Co2Bi3H2Ru3O8F8 in C2/c, #15, at 300 K
functional: ML-r²SCAN+U
isotopically pure lattice thermal conductivity: 2.66 W m-1 K-1